film of P4/nmm TaMoN (001) on I-42d CuGaS$_{2}$ (110) by ML-r2SCAN+rVV10 (remark: this method failed a lab check) -> work of separation W$_{sep}$ 1.17 J m⁻²
film of P4/mmm TiAl (101) on P6$_{3}$/mcm Hf$_{5}$Si$_{3}$ (0001) by ML-r2SCAN+rVV10 (remark: this method failed a lab check) -> work of separation W$_{sep}$ 3.37 J m⁻²
film of P6$_{3}$/mmc NiAs (10-10) on C222$_{1}$ Y$_{3}$TaO$_{7}$ (100), lattice match 2 by ML-r2SCAN+rVV10 (remark: this method failed a lab check) -> work of separation W$_{sep}$ 0.87 J m⁻²
film of P-3m1 SnSe$_{2}$ (0001) on R-3m Th$_{3}$N$_{4}$ (0001) by ML-r2SCAN+rVV10 (remark: this method failed a lab check) -> work of separation W$_{sep}$ 0.58 J m⁻²
film of R-3c LaAlO$_{3}$ (01-12) on P6$_{3}$/mmc NiSb (10-11) by ML-r2SCAN+rVV10 (remark: this method failed a lab check) -> work of separation W$_{sep}$ 1.60 J m⁻²
Cc Cu2GeSe3(010) on Fm-3m CaF2(110) by ML-r2SCAN+rVV10 (remark: this method failed a lab check) -> work of separation W$_{sep}$ 0.62 J m⁻²
Fm-3m HfB12(111) on R-3m RbLaO2(0001) by ML-r2SCAN+rVV10 (remark: this method failed a lab check) -> work of separation W$_{sep}$ 0.52 J m⁻²
film of Pm-3m TaIr$_{3}$ (110) on P6$_{3}$/mmc InSe (0001) by ML-r2SCAN+rVV10 (remark: this method failed a lab check) -> work of separation W$_{sep}$ 1.59 J m⁻²
film of C2/c SrGeO$_{3}$ (10-1) on F-43m InP (100), lattice match 4 by ML-r2SCAN+rVV10 (remark: this method failed a lab check) -> work of separation W$_{sep}$ 0.84 J m⁻²
P63/mmc Ta2GaC(0001) on C2/c Ta2O5(110) by ML-r2SCAN+rVV10 (remark: this method failed a lab check) -> work of separation W$_{sep}$ 2.10 J m⁻²
film of Pnma BaSi$_{2}$O$_{5}$ (100) on Cmcm Fe$_{3}$Al$_{2}$Si$_{4}$ (010), lattice match 2 by ML-r2SCAN+rVV10 (remark: this method failed a lab check) -> work of separation W$_{sep}$ 0.86 J m⁻²
film of P-31m CdAs$_{2}$O$_{6}$ (10-11) on R-3m RbHoS$_{2}$ (0001) by ML-r2SCAN+rVV10 (remark: this method failed a lab check) -> work of separation W$_{sep}$ 0.46 J m⁻²